According to ML-r2SCAN+rVV10 and r2SCAN, orthorhombic Sr5P4 [Cmce, #64] has an ω_LO,max of 326 cm⁻¹.
At the ML-r2SCAN level, orthorhombic Fe2HfO5 [Cmcm, #63] (temperature: 300 K) shows a phonon frequency at which cumulative κ_lat reaches 50% of the total of 55.1 cm⁻¹.
According to ML-r2SCAN+rVV10 with HSE06 band edges, fluorite CaF2(111) on cubic CdS(111)A has a conduction band offset ΔE_c (positive if lower in CdS) of 3.41 eV.
According to ML-r2SCAN, orthorhombic Sc11Pd4Ga9 [Cmmm, #65] has a volumetric mass density of 5.87 g/cm^3.